1. K2ZnTe2 in Ibam: ML-r2SCAN+rVV10 mean electron effective mass 0.76 electron masses